Within ML-r2SCAN+U+rVV10, Fe3AsO7 (C2/m) is found to have a lowest energy among non-FM spin configurations, referenced to FM of -161 meV per magnetic atom. Ti2Ta3V3O16 (P1) was studied in ML-r²SCAN, where its lowest energy among non-FM spin configurations, referenced to FM equals -4 meV per magnetic atom.